{"compound": "YZrAgSe2S2", "space_group": "#2", "method": "ML-r2SCAN", "ionic permittivity": 15.3}
{"compound": "Gd5Rb2O12", "space_group": "#1", "method": "ML-r2SCAN+U and HSE06", "ionic permittivity": 7.5}